Surrogate-model predictions

- HfSiO4 [I41/amd], Cl migration by the interstitial mechanism, zircon-type, charge +3: ML-estimated DFT-r2SCAN migration barrier 1.21 eV
- wurtzite zinc oxide, Al diffusing interstitially, charge state +1: ML-DFT-r2SCAN migration barrier 1.1 eV
- α-quartz GeO2 [P3121], interstitial Cl next to interstitial Ge: ML-predicted DFT-HSE06 binding energy Eb (neutral defects, > 0 is attractive) 1.84 eV
- corundum (alumina), Y atom occupying an Al lattice site complexed with a Fe atom occupying an Al lattice site: estimated DFT-HSE06 (remark: shallow levels aren't counted) (-/2-) defect level above the top of the valence band 7.35 eV
- cuprite cuprous oxide, Cl atom occupying an O lattice site complexed with a Be atom occupying a Cu lattice site: ML-DFT-HSE06 binding energy Eb (neutral defects, > 0 is attractive) 1.64 eV
- ferroelectric orthorhombic hafnium oxide, W atom occupying a Hf lattice site complexed with a Sr atom occupying a Hf lattice site: estimated DFT-HSE06 binding energy Eb (neutral defects, > 0 is attractive) 5.13 eV
- zinc-blende ZnSe [F-43m], Ta on Zn's site next to interstitial Co: ML-DFT-HSE06 binding energy Eb (neutral defects, > 0 is attractive) 0.91 eV
- zinc-blende ZnTe, Ga atom occupying a Te lattice site complexed with a F atom occupying a Te lattice site: ML-estimated DFT-HSE06 (remark: shallow levels aren't counted) (2+/+) defect level below the bottom of the conduction band 2.2 eV
- ordered zinc-blende SiGe, B diffusing interstitially, charge state +3: ML-estimated DFT-r2SCAN migration barrier 0.47 eV
- cubic gallium arsenide, Hf atom occupying a Ga lattice site complexed with a Hf atom occupying a Ga lattice site: ML-DFT-HSE06 binding energy Eb ((Hf_Ga–Hf_Ga)^2+ formed from Hf_Ga^+ + Hf_Ga^+, > 0 is attractive) -0.25 eV
- monoclinic zirconia, Ta atom occupying a Zr lattice site complexed with an In atom occupying a Zr lattice site: surrogate DFT-HSE06 binding energy Eb (neutral defects, > 0 is attractive) 4.26 eV
- orthorhombic disilicon dinitride oxide [No. 36], interstitial K atom complexed with an Al atom occupying a Si lattice site: surrogate DFT-HSE06 binding energy Eb ((Al_Si–K_i)^+ formed from Al_Si^0 + K_i^+, > 0 is attractive) 0.47 eV
- monoclinic HZO [No. 7], vacancy on the Zr sublattice complexed with a La atom occupying a Hf lattice site, ordered alloy phase: estimated DFT-HSE06 binding energy Eb (Fermi level in the middle of the gap, > 0 is attractive) -0.12 eV
- quartz (silica) [No. 154], interstitial Na atom complexed with an As atom occupying a Si lattice site: ML-DFT-HSE06 binding energy Eb (neutral defects, > 0 is attractive) 4.71 eV
- wurtzite aluminum nitride, Sn atom occupying an Al lattice site complexed with a B atom occupying an Al lattice site: ML-predicted DFT-HSE06 (remark: shallow levels aren't counted) (+/-) defect level above the top of the valence band 4.27 eV
- diamond-cubic germanium, Zn substitutional complexed with a Pt substitutional: ML-predicted DFT-HSE06 binding energy Eb (Fermi level at the valence band maximum, > 0 is attractive) 1.03 eV
- 2H-molybdenum disulfide, interstitial H atom complexed with an As atom occupying a S lattice site: ML-DFT-HSE06 binding energy Eb ((As_S–H_i)^0 formed from As_S^- + H_i^+, > 0 is attractive) 1.38 eV
- 4H-SiC [P63mc], F on C's site next to F on C's site: surrogate DFT-HSE06 (remark: shallow levels aren't counted) (4+/2+) defect level above the top of the valence band 0.7 eV
- hexagonal La2O3 [P-3m1], Sn on La's site next to interstitial Li: estimated DFT-HSE06 binding energy Eb (Fermi level in the middle of the gap, > 0 is attractive) 0.27 eV
- rutile tin dioxide [No. 136], Y atom occupying a Sn lattice site complexed with a Mg atom occupying a Sn lattice site: ML-estimated DFT-HSE06 (remark: shallow levels aren't counted) (+/0) defect level above the top of the valence band 0.36 eV
- 2H-tungsten disulfide, interstitial Ni atom complexed with a vacancy on the S sublattice: surrogate DFT-HSE06 (remark: shallow levels aren't counted) (0/-) defect level above the top of the valence band 1.17 eV
- rhombohedral lanthanum aluminate, Mg atom occupying an Al lattice site complexed with an As atom occupying an O lattice site: ML-DFT-HSE06 binding energy Eb ((As_O–Mg_Al)^0 formed from As_O^+ + Mg_Al^-, > 0 is attractive) 0.4 eV
- wurtzite GaN [P63mc], B on Ga's site next to interstitial O: ML-predicted DFT-HSE06 binding energy Eb ((B_Ga–O_i)^2+ formed from B_Ga^+ + O_i^+, > 0 is attractive) 1.29 eV
- InGaZnO4 [P2/m], As on Ga's site next to Zr on Ga's site, an ordered alloy: surrogate DFT-HSE06 binding energy Eb ((As_Ga–Zr_Ga)^3+ formed from As_Ga^2+ + Zr_Ga^+, > 0 is attractive) -0.49 eV
- beta-gallium oxide [No. 12], P atom occupying an O lattice site complexed with a N atom occupying an O lattice site: ML-predicted DFT-HSE06 binding energy Eb ((N_O–P_O)^2+ formed from N_O^+ + P_O^+, > 0 is attractive) 2.39 eV
- cubic yttrium oxide, interstitial O complexed with a Be atom occupying an Y lattice site: ML-predicted DFT-HSE06 binding energy Eb (Fermi level in the middle of the gap, > 0 is attractive) -0.31 eV
- zinc-blende boron arsenide, Mo atom occupying a B lattice site complexed with a Be atom occupying a B lattice site: surrogate DFT-HSE06 binding energy Eb (neutral defects, > 0 is attractive) 1.69 eV
- diamond cubic silicon [No. 227], interstitial Cr atom complexed with a Se substitutional: ML-DFT-HSE06 binding energy Eb (Fermi level in the middle of the gap, > 0 is attractive) 0.54 eV
- cubic gallium phosphide, interstitial C atom complexed with an Al atom occupying a Ga lattice site: ML-DFT-HSE06 (remark: shallow levels aren't counted) (-/2-) defect level above the top of the valence band 1.74 eV
- β-silicon nitride, Nb diffusing interstitially, charge state 0: surrogate DFT-r2SCAN migration barrier 0.83 eV
- anatase TiO2 [I41/amd], As on O's site next to Zn on Ti's site: ML-estimated DFT-HSE06 (remark: shallow levels aren't counted) (+/0) defect level below the bottom of the conduction band 0.9 eV
- zinc-blende aluminum arsenide [No. 216], interstitial O atom complexed with a S atom occupying an As lattice site: estimated DFT-HSE06 binding energy Eb (Fermi level at the valence band maximum, > 0 is attractive) 0.27 eV